Learned estimates of DFT results for materials that may not exist (not simulated directly).

| Crystal | Space group | Method | net spin moment [μB per atom] |
|---|---|---|---|
| F3 I9 In4 Lu2 Na2 | C2/c, No. 15 | ML-r2SCAN | 0.000 |
| PtHfO2 (platinum hafnium oxide) | I-4, No. 82 | ML-r²SCAN+U | 0.000 |
| Zr-Ni-Ru compound Zr6NiRu5 | Immm, No. 71 | ML-r2SCAN | 0.001 |
| Hf5N6 (hafnium nitride) | C2/m, No. 12 | ML-LDA | 0.000 |